At the ML-r2SCAN+rVV10 level, monoclinic MnSiTe4 (space group C2/m, #12) shows a largest local spin moment inside an integration sphere of 3.41 μB.
At the ML-r2SCAN+U level, triclinic Cu2MgO8V2 (space group P-1, #2) shows a largest local spin moment inside an integration sphere of 0.70 μB.